formula  space group  method  bulk modulus K [GPa]
ZrW₄Sn₃  I4/mcm, #140  ML-r²SCAN  170
Sn₃SbTe₃S₃  C2, #5  ML-r²SCAN+rVV10  31.1
ZrSnGe₂S₆  P3₁, #144  ML-r²SCAN+rVV10  26.9
Tb₂Sc₁₅Si₂  R3̄m, #166  ML-r²SCAN  59